{"compound": "Y5In2N", "space_group": "No. 1", "method": "ML-r2SCAN+rVV10", "modulus of elasticity in tension [GPa]": 91}